ML estimates:

We ran ML-r²SCAN shifted to the HSE06 gap on CdGa2SeS3 [P1] and found that its zero-frequency electronic birefringence Δn(0) is 0.0234.